## TbGa6Sn3HO17 in C2
ML-r²SCAN results
static ε$_{r}$: 12.5

## amorphous SiO$_{2}$/HfO$_{2}$ with a mixed-oxide dipole layer (50% Sr, 50% Sn)
ML-r²SCAN results
remark: a learned potential made the glass; this method failed a lab check; the HfO2 is largely crystalline
V$_{th}$ shift: -0.636 V

## InAsSb (Sb content 18.75%)/Ge heterojunction, strained to GaSb (001)
ML-HSE06 + spin-orbit coupling results
remark: this method failed a lab check
valence band offset of InAs$_{0.8125}$Sb$_{0.1875}$ with respect to Ge: -0.50 eV

## Ba7YW8N24 in P1
ML-HSE06 results
estimated band gap E$_{g}$: 0.86 eV

## BaZr$_{0.25}$Ti$_{0.75}$O$_{3}$/CaSn$_{0.25}$Ti$_{0.75}$O$_{3}$ heterojunction, strained to KTaO$_{3}$ (001)
an ML model of a dielectric-dependent hybrid + spin-orbit coupling results
remark: this method failed a lab check
valence band offset of BaZr$_{0.25}$Ti$_{0.75}$O$_{3}$ with respect to CaSn$_{0.25}$Ti$_{0.75}$O$_{3}$: 0.19 eV

## Be$_{3}$Zn$_{3}$Cu$_{28}$Ni$_{28}$As$_{10}$ in Cm, monoclinic, (2 0 1) slab
ML-r²SCAN results
r2SCAN E$_{ad}$(OH): -0.91 eV

## MnCo$_{4}$Al$_{5}$ in P2/m, monoclinic, (0 1 0) slab
ML-r²SCAN results
vacuum work function: 4.74 eV

## SrZr$_{4}$(AsO$_{4}$)$_{6}$ in R$\bar{3}$, rhombohedral
ML-r²SCAN results
rigidity modulus: 34.1 GPa

## Na3IrSe6 in P21/c, at 300 K
ML-r²SCAN results
isotope-pure lattice thermal conductivity (LTC): 0.70 W/mK

## Mo$_{3}$Ga/β-Ga$_{2}$O$_{3}$(001) interface
ML-r²SCAN with HSE06 band edges results
remark: this method failed a lab check
Schottky barrier Φ$_{n}$: 0.62 eV

## Al$_{3}$Fe$_{2}$Ag$_{5}$Au$_{5}$ in P2/m, monoclinic
ML-r²SCAN results
enthalpy of formation: -0.13 eV/atom

## amorphous potassium aluminum oxide (Al/(K+Al) = 0.38)
ML-r²SCAN results
remark: a learned potential made the glass
ε$_{s}$: 8.3

## Cu with Cd in solid solution (900 K)
ML-r²SCAN results
ΔG$_{seg}$ at grain boundaries: -0.49 eV

## TiV$_{3}$Cd$_{8}$Cu$_{4}$Se$_{16}$ in C2/c, monoclinic, at 300 K
ML-r²SCAN+rVV10 results
isotope-pure lattice thermal conductivity (LTC): 1.29 W/mK

## Os(0001) coating on Sb$_{2}$O$_{3}$(100)
ML-r²SCAN+rVV10 with HSE06 band edges results
Schottky barrier Φ$_{n}$: 1.35 eV

## Ca$_{16}$InGe$_{7}$Se$_{32}$ in P$\bar{4}$3m, cubic
ML-r²SCAN results
bulk modulus: 40.9 GPa

## RbScS$_{2}$ in P6$_{3}$/mmc, hexagonal
ML-HSE06 results
high-frequency dielectric constant ε$_{∞}$: 4.87

## Zr$_{7}$Nb$_{8}$Si$_{8}$Rh$_{8}$ in Imm2, orthorhombic, (0 1 1) slab
ML-PBEsol results
vacuum work function: 3.97 eV

## CaHf$_{2}$Sc$_{2}$Ta$_{2}$Ir$_{7}$ in I$\bar{4}$m2, tetragonal
ML-r²SCAN results
estimated band gap E$_{g}$: 0.00 eV

## C34H28ZnN2O8P2 in C2
ML-HSE06 results
estimated band gap E$_{g}$: 4.04 eV

## β-In0.25Ga1.75O3/β-AlGaO3 on β-Al0.25In0.25Ga1.5O3(−201)
an ML model of a dielectric-dependent hybrid + spin-orbit coupling results
remark: this method failed a lab check
conduction band offset of β-AlGaO$_{3}$ with respect to β-In$_{0.25}$Ga$_{1.75}$O$_{3}$: 0.81 eV

## TcO$_{3}$F (2L)
ML-r²SCAN+rVV10 results
remark: this method failed a lab check
interlayer separation energy: 0.277 J/m^2

## Sm$_{3}$Si$_{2}$O$_{8}$Cl in Pnma, orthorhombic
ML-HSE06 results
high-frequency dielectric constant ε$_{∞}$: 3.29

## LiSc$_{4}$S$_{8}$ in R3m, rhombohedral
ML-r²SCAN+rVV10 results
bare plasma frequency ω$_{pl}$: 1.80 eV